Machine-learning estimates, not calculations

| Formula | Space group | System | Method | Migration barrier [eV] |
|---|---|---|---|---|
| AlN | P63mc | O migration by the vacancy mechanism, wurtzite, on N's site, paired with a vacancy of N, charge +4 | surrogate HSE | 2.55 |
| polar orthorhombic HfO2 | Pca21, no. 29 | diffusion of interstitial In, +1 charge state | estimated HSE | 1.66 |
| tetragonal ZrO2 | P42/nmc, no. 137 | diffusion of interstitial Mg, +2 charge state | estimated r²SCAN | 2.09 |
| zinc blende ZnS | F-43m, no. 216 | diffusion of interstitial Br, +1 charge state | estimated r²SCAN | 0.58 |
| cuprite Cu2O | Pn-3m, no. 224 | diffusion of interstitial In, +3 charge state | ML-r²SCAN | 0.56 |
| diamond-cubic C | Fd-3m, no. 227 | diffusion of interstitial As, +1 charge state | ML-estimated r²SCAN | 4.46 |
| α-quartz SiO2 | P3221, no. 154 | diffusion of interstitial Ba, +2 charge state | surrogate r²SCAN | 0.42 |
| GaSb | - | v_Ga-mediated Ti_Ga diffusion, +2 charge state | ML-predicted r²SCAN | 1.63 |
| WC-type TaN | P-6m2, no. 187 | v_N-mediated Ga_N diffusion | estimated r²SCAN | 4.97 |
| 4H-SiC | P63mc, no. 186 | diffusion of interstitial Lu, +3 charge state | estimated r²SCAN | 2.34 |
| BAs | F-43m | Cd migration by the interstitial mechanism, zinc-blende, charge +2 | surrogate HSE | 1.41 |
| garnet Y3Al5O12 | Ia-3d, no. 230 | diffusion of interstitial Zr, +4 charge state | ML-r²SCAN | 1.69 |